Every entry in this file is a machine-learned estimate of what the listed functional would return, not a calculated or measured result. Some random noise has been added.

Estimated relaxed work of separation (cost per unit area of detaching the film, with the impurity on the more favourable face) for a layer of Co(0001) on a substrate of Ti-terminated PbTiO₃(100) with titanium at 0.17 monolayer coverage sandwiched between them (remark: not checked against measurements) (ML-r2SCAN): about 2.5 J/m^2.
ML-r2SCAN interfacial work of separation (both surfaces relaxed, impurity retained by the one that binds it more strongly) for the W(110)/B-terminated ScB₂(112̄1) interface after the addition of a sheet density of 7.2e14 magnesium atoms per cm² (remark: not checked against measurements): 1.6 J/m^2.
Within the ML-r2SCAN+rVV10 approximation, the relaxed separation work (lower of the values for leaving the impurity on the film or on the substrate) for the Ir(001)/Pd₂Si(0001) stack with sulfur impurities at 7.4e14 cm⁻² between the layers (remark: this method has passed no lab check, and failed one on pairs that react) takes the value about 1.0 J/m^2.
Checked the ML-r2SCAN relaxed work of adhesion for CoAl(110) on Al-terminated AlB₂(0001) with 3.5 nitrogen atoms per square nanometre trapped beneath the film (remark: not checked against measurements) and got 2.5 J/m^2.
Within ML-r2SCAN, the relaxed film-substrate work of separation for an overlayer of Au(001) on Al-terminated Nb₂AlC(0001) with 0.50 ML of nitrogen at the buried interface (remark: not checked against measurements) comes to 2.0 J/m^2.
The relaxed work of separation (cost per unit area of detaching the film, with the impurity on the more favourable face) for Bi(0001)/Mo-terminated MoB₂(0001) with an amount of chromium equivalent to 2.00 ML between film and substrate (remark: this method has passed no lab check, and failed one on pairs that react), according to ML-r2SCAN+rVV10, is 2.6 J/m^2.
If you need the relaxed work of separation for CoAl(110) in contact with Co-terminated CoSi(111) across an interface containing 9.8e14 atoms/cm² of oxygen (remark: not checked against measurements), ML-r2SCAN gives 1.0 J/m^2.
Result for an interface holding hydrogen at an areal density of 6.1 nm^-2 between Au(001) and Ta₂B(101) (remark: this method has passed no lab check, and failed one on pairs that react), ML-r2SCAN+rVV10 level, relaxed separation work (lower of the values for leaving the impurity on the film or on the substrate): 2.77 J/m^2.
Next is Cu(001) on B-terminated TaB₂(0001) with 7.6 atoms/nm² of sulfur between them (remark: this method has passed no lab check, and failed one on pairs that react), where ML-r2SCAN+rVV10 puts the relaxed adhesion energy (work per area to split the interface, minimized over which surface keeps the impurity) at about 0.69 J/m^2.
Modelling the interface between Ni(111) and α-silicon nitride-type Si₃N₄(0001) containing oxygen at an areal density of 1.9 nm^-2 (remark: this method failed its lab check) with ML-r2SCAN+rVV10, one finds that the separation energy per unit area (after relaxation, impurity kept on the side that minimizes the energy) is 2.26 J/m^2.
Evaluating the relaxed work of separation (cost per unit area of detaching the film, with the impurity on the more favourable face) for Co(0001) on N-terminated MoN(112̄0) with 8.1 atoms/nm² of oxygen trapped beneath the film (remark: not checked against measurements) with ML-r2SCAN gives about 1.0 J/m^2.
According to ML-r2SCAN, the relaxed work of separation for NiAl(110) in contact with Ta-terminated Ta₂B(001) across an interface containing an amount of oxygen equivalent to 0.21 ML (remark: not checked against measurements) equals 1.9 J/m^2.
We report the ML-r2SCAN work of separation after relaxation for La₂SiO₅(100) covered first with sulfur at an areal density of 3.8 nm^-2 and then with Pt(001) (remark: not checked against measurements) as about 0.1 J/m^2.
According to ML-r2SCAN, the interfacial work of separation for a film of CuZn(110) on Mg-terminated KMgF₃(001) with aluminum at 0.25 monolayer coverage at the interface (remark: not checked against measurements) equals 0.4 J/m^2.
Property: work of adhesion (energy per area to part the interface into relaxed surfaces, leaving the impurity where the energy is lower); system: Cu(001) on Mo₂N(001) with fluorine at a coverage of 0.92 ML between them (remark: this method has passed no lab check, and failed one on pairs that react); ML-r2SCAN+rVV10 value: about 1.7 J/m^2.
For the interfacial work of separation (both surfaces relaxed, impurity retained by the one that binds it more strongly) for a layer of Cu(001) on a substrate of MgB₂(101̄1) with fluorine at 0.15 monolayer coverage sandwiched between them (remark: this method has passed no lab check, and failed one on pairs that react), the ML-r2SCAN+rVV10 value is 1.8 J/m^2.
At the ML-r2SCAN+rVV10 level, the work of separation (relaxed separated slabs minus the joined interface, per unit area, with the impurity on its preferred side) for the CoAl(110)/MoB₂(101̄4) interface with 11.4 atoms/nm² of oxygen (remark: this method has passed no lab check, and failed one on pairs that react) is about 1.0 J/m^2.
